None of the values below was calculated or measured; each is a machine-learned estimate of what the named method would yield. Some random noise has been added.

Entry for the C49-TiSi2/Ge(111) interface with one silver atom in an interstitial position (remark: an idealized interface): ML-predicted r²SCAN interface segregation energy (lowest-energy interface site minus semiconductor bulk site) = about -1.3 eV.
The ML-predicted HSE06 prediction for the incremental interstitial binding energy of one zinc atom in an interstitial position bound to a cluster of two P substituted next to a vacancy in diamond-cubic Ge (Fd-3m) (remark: all defects neutral) is about 4.6 eV.
For an overlayer of Fe(110) on CaO(001) with 8.8 atoms of chromium per square nanometre at the buried interface (remark: this method failed a lab check: a work of adhesion's change between two substrates), we find the ML-predicted r2SCAN+rVV10 relaxed adhesion energy (work per area to split the interface, minimized over which surface keeps the impurity) to be about 2.1 J m-2.
ML-predicted HSE06 puts the binding energy of the complex for neutral defects (positive if bound) for Na on Cu's site next to Sb on O's site in Cu2O (Pn-3m) at about -0.24 eV.
For the Ti interstitial neighboring the Co interstitial in zinc(II) oxide (ZnO), the association energy (neutral defects, positive = bound) at the ML-predicted HSE06 level of theory is 1.9 eV.
Estimated binding energy (positive if they attract) (between neutral defects) for a nearest-neighbor O_i–Co_i pair in alpha-Al2O3 (ML-predicted HSE06): 4.9 eV.
